the junction between InAsP (P content 43.75%) and InAlAs (In content 56.25%), coherently strained to (001)-oriented In0.75Al0.25As was studied in ML-HSE06 with spin–orbit coupling (remark: this method failed a lab check), where its electron barrier from the first layer into the second equals 0.37 eV.

In0.6875Ga0.3125As0.6875Sb0.3125/Hg0.25Zn0.75Te on GaSb(001) was studied in ML-HSE06 with spin–orbit coupling (remark: this method failed a lab check), where its electron barrier from the first layer into the second equals 0.95 eV.